# ML estimates for real and hypothetical materials (not simulated directly)

magnesium rhodium antimonide Mg3Rh4Sb (R-3m), (01-18) face by ML-r2SCAN => E_vac − EF 4.35 eV
Sr-Y-Pd-Au compound Sr3Y9Pd8Au12 (P4/mmm), (111) face by ML-r²SCAN+rVV10 => E_vac − EF 3.35 eV
tantalum cobalt carbide Ta5Co6C4 (P-3m1), (21-30) face by ML-r2SCAN => E_vac − EF 4.15 eV
molybdenum cobalt carbide MoCo2C2 (P6_3/mmc), (10-10) face by ML-r2SCAN => E_vac − EF 4.72 eV